Machine-learning estimates (not simulated directly)

Within ML-r2SCAN meta-GGA, amorphous Ti51As34Y15 oxide (remark: a learned potential made the glass) is found to have an estimated gap with tail states of 3.03 eV.

Within ML-r2SCAN meta-GGA, Mg2AlFe2B24Pt (P4/mmm) is found to have an E_form of -0.09 eV atom⁻¹.

the indium(101)/rock salt-type sodium fluoride (001) interface was studied in ML-r2SCAN+rVV10 with HSE06 band edges, where its electron barrier height equals 3.41 eV.

Within ML-r2SCAN+rVV10, Cu(001) on Ti-ended Ti2AlC(0001) (211 MAX structure) (remark: this method failed a lab check) is found to have an interfacial work of separation of 4.32 J m-2.

AlGaN2(000-1) covered by YPt2 was studied in ML-r2SCAN with HSE06 band edges (remark: this method failed a lab check), where its electron barrier height equals 1.37 eV.

NaMgAlF6 (P321) was studied in ML-r2SCAN meta-GGA, where its static ε_r equals 5.10.

Ac2PbAt2 (R-3m) (absolute temperature 300 K) was studied in ML-r2SCAN+rVV10, where its phonon thermal conductivity of the isotopically pure crystal equals 1.90 W/(m·K).

Within ML-HSE06 + spin-orbit coupling, the Al0.6875Ga0.3125As/GaAs0.8125P0.1875 interface on a (001) GaAs substrate (remark: this method failed a lab check) is found to have a conduction band offset of GaAs0.8125P0.1875 with respect to Al0.6875Ga0.3125As of -0.15 eV.

Substitutional Mg on the Sr site (MgSr) in Sr7GeN6 (Pbcn) was studied in ML-r2SCAN with HSE06 band edges (remark: further charges may be stable), where its acceptor ionization energy (0/1−) equals 2.31 eV.

Within ML-r2SCAN+rVV10 with HSE06 band edges, the cubic sodium fluoride (100)/B1 cadmium oxide (100) heterojunction is found to have a valence band offset of NaF with respect to CdO of -3.42 eV.

A (100)-oriented surface of TlInCsI3 (P21/m) was studied in ML-r2SCAN+rVV10, where its surface energy equals 0.19 J m-2.

Within ML-r2SCAN meta-GGA, gallium nitride (000-1) covered by HfGe is found to have an interface energy per unit area of 0.53 J m-2.

Within ML-r2SCAN+rVV10, C12H17ClFRuO (P21) is found to have a m_e* of 20.0 m_0.

Within ML-r2SCAN+rVV10, a (11-1)-oriented surface of KAu3GeS4 (C2/c) is found to have a surface energy of 0.35 J m-2.

AgGa3Sn (P21/m) was studied in ML-r2SCAN meta-GGA, where its estimated bandgap energy equals 0.00 eV.

Within ML-r2SCAN+D4, a (201)-oriented surface of RbCdBi (Pnma) is found to have a surface energy of 0.34 J m-2.

palladium(111)/1L antimonene was studied in ML-r2SCAN+rVV10 with HSE06 band edges (remark: this method failed a lab check), where its electron barrier height equals 1.01 eV.

AuSbTe2 (R-3m) was studied in ML-r2SCAN+rVV10, where its ħω_p equals 7.16 eV.

Within an ML model of the study of adsorption in HSE06 (starting from r2SCAN's structures), a (102)-oriented surface of Zr3Ni4Sn3 (I-4m2) is found to have a ΔE_H* (HSE06) of -1.21 eV.

Within ML-r2SCAN+rVV10 with HSE06 band edges, the cobalt aluminide (110)/Ca-terminated orthorhombic perovskite-type calcium zirconate (010) interface is found to have an electron barrier height of 1.86 eV.

Within ML-r2SCAN+rVV10, the strontium(111)/fluorite-type lead fluoride (110) interface (remark: this method failed a lab check) is found to have an interfacial work of separation of 1.90 J m-2.

largely disordered PtW on an a-ZrO2 substrate was studied in ML-r2SCAN meta-GGA (remark: a learned potential made the glass), where its work of separation with slabs frozen at the interface geometry equals 3.15 J m-2.

Within ML-r2SCAN+rVV10, LaBiSnS5 (Pnnm) is found to have a K_0 of 63 GPa.

Within ML-r2SCAN meta-GGA, CoV on an a-Al2O3 substrate (remark: a learned potential made the glass; this method failed a lab check) is found to have an effective work function of the metal on the dielectric of 4.04 eV.